an ML model of the study of a defect (r²SCAN, against HSE06's band edges, with one trapped carrier's self-interaction removed) gives H in an interstitial position in Ca3SiO5 [P6_3mc, No. 186] (remark: further charges may be stable) an E_f(defect) at E_F = (E_V + E_C)/2 for the most favorable chemical potentials of 0.81 eV.